{"compound": "iridium (111) deposited on calcium oxide (110)", "method": "ML-r2SCAN+rVV10 with HSE06 band edges", "φBn [eV]": 2.60}